formula, symmetry, method, plasma frequency [eV]
In4Y3As, I4/mcm, ML-r2SCAN, 2.55
Te3Pt4La4, Immm, ML-r2SCAN, 2.15
Sc3Te4S2, R32, ML-r²SCAN+rVV10, 3.01
Co6Zr3Ta4, R-3m, ML-r2SCAN, 2.44
Hf6ZnGa2, P-62m, ML-r2SCAN, 3.80
Zn8Ir3Lu3, Immm, ML-r2SCAN, 3.72
AgLiGe4, P1, ML-r2SCAN, 2.40
SrAg2IrF8, P2/m, ML-r2SCAN, 0.72
Fe9GaGe2, P63/mmc, ML-r2SCAN, 4.37
Pd3RhAs8, R-3, ML-r2SCAN, 2.97
YCo2, P21/c, ML-r2SCAN, 2.10
Pd2BaAsP, I4mm, ML-r2SCAN, 4.50
Ca2PdIn3, P63/mmc, ML-r2SCAN, 3.83
Zn3MnSc2, I4mm, ML-r2SCAN, 3.64
LaIrGa6, P4/mmm, ML-r2SCAN, 5.03
Y4SiSe3, I4/mmm, ML-r2SCAN, 4.33